Surrogate-model predictions

We ran ML-HSE06 on Be on Sn's site next to C on Sn's site in rutile SnO2 (P42/mnm) (remark: shallow levels aren't counted) and found that its (-1/-2) charge transition level above the VBM is 1.83 eV.